Machine-learning estimates, not calculations

GaAs (F-43m), Pd migration by the interstitial mechanism, zinc-blende, charge +2; surrogate DFT-r2SCAN; migration barrier: 0.67 eV